Estimates for ideal, clean interfaces

* fcc platinum(110)/C15 YPt2(110): ML-estimated r2SCAN+rVV10 ideal work of separation (W_sep) 4.62 J m-2
* P42/n Nb3Si(110) on P-31m Ta2N(10-10): ML-estimated r2SCAN+rVV10 ideal work of separation (W_sep) 4.75 J m-2
* hexagonal hafnium(0001)/half-Heusler ZrCoBi(110): ML-estimated r2SCAN+rVV10 (remark: this method failed a lab check: work of separation) ideal work of separation (W_sep) 3.26 J m-2
* tetragonal Hf5Te4(110)/body-centered tetragonal indium(110): ML-estimated r2SCAN+rVV10 ideal work of separation (W_sep) 0.98 J m-2
* rhombohedral AgScO2(0001)/4H silicon carbide (0001)A: ML-estimated r2SCAN+rVV10 ideal work of separation (W_sep) 2.55 J m-2
* Pnma PtGe(001) on Pbcn MgTe2O5(010): ML-estimated r2SCAN+rVV10 (remark: this method failed a lab check: work of separation) ideal work of separation (W_sep) 0.82 J m-2
* tetragonal TiGa3(001)/cubic magnesium selenide (100): ML-estimated r2SCAN+rVV10 (remark: this method failed a lab check: work of separation) ideal work of separation (W_sep) 1.48 J m-2
* orthorhombic titanium digermanide (111)/monoclinic CuAl(001): ML-estimated r2SCAN+rVV10 ideal work of separation (W_sep) 2.37 J m-2
* P6/mmm YSi2(10-11) on F-43m YNiSb(110): ML-estimated r2SCAN+rVV10 (remark: this method failed a lab check: work of separation) ideal work of separation (W_sep) 1.78 J m-2
* I4/m Nb5Se4(110) on Pm-3m ScRh3(100): ML-estimated r2SCAN+rVV10 ideal work of separation (W_sep) 2.66 J m-2
* orthorhombic titanium monosilicide (210)/pyroxene-type BiGaO3(100): ML-estimated r2SCAN+rVV10 (remark: this method failed a lab check: work of separation) ideal work of separation (W_sep) 1.9 J m-2
* hexagonal ruthenium(0001)/tetragonal hafnium oxide (101): ML-estimated r2SCAN+rVV10 (remark: this method failed a lab check: work of separation) ideal work of separation (W_sep) 1.63 J m-2
* P42/mnm Ti2N(110) on R-3c Ni3C(10-14): ML-estimated r2SCAN+rVV10 ideal work of separation (W_sep) 5.57 J m-2
* orthorhombic chromium monoboride (010)/orthorhombic Pd2B(010): ML-estimated r2SCAN+rVV10 ideal work of separation (W_sep) 3.96 J m-2
* nickel monoaluminide (110) coating on O-terminated PdCoO2(0001): ML-estimated r2SCAN+rVV10 (remark: this method has passed no lab check, and failed one on pairs that react) separation work 3.74 J m-2
* cubic ScPt(111)/cubic germanium(100): ML-estimated r2SCAN+rVV10 (remark: this method failed a lab check: work of separation) ideal work of separation (W_sep) 2.35 J m-2